ML-r²SCAN shifted to the HSE06 gap gives tetragonal Ra2ScHO3 (I4mm) a predicted onset above band gap of 0.166 eV.
ML-r²SCAN+rVV10 shifted to the HSE06 gap gives orthorhombic CaBiO2(PaO3) (Imm2) a predicted onset above band gap of 0.343 eV.
ML-r²SCAN+rVV10 shifted to the HSE06 gap gives monoclinic Zn3PCl3 (Pm) a predicted onset above band gap of 0.451 eV.
ML-r²SCAN+rVV10 shifted to the HSE06 gap predicts that Na2CsBi2Cl9 (P321) has a predicted onset above band gap of 0.111 eV.
ML-r²SCAN+rVV10 shifted to the HSE06 gap predicts that monoclinic Li(NH3)At (P2_1) has a predicted onset above band gap of 0.081 eV.
ML-r²SCAN+U shifted to the HSE06 gap predicts that monoclinic LiBaCoF6 (C2/c) has a predicted onset above band gap of 0.063 eV.
ML-r²SCAN+rVV10 shifted to the HSE06 gap predicts that triclinic CuGaICl3 (P1) has a predicted onset above band gap of 0.096 eV.
ML-r²SCAN shifted to the HSE06 gap gives K4IrO5 (P-1) a predicted onset above band gap of 0.023 eV.